Estimates for ideal, clean interfaces

According to surrogate r2SCAN+rVV10, Pm-3m KNiF3(100) on Fm-3m Ba2MgWO6(100) has a work of separation of 2.1 J/m².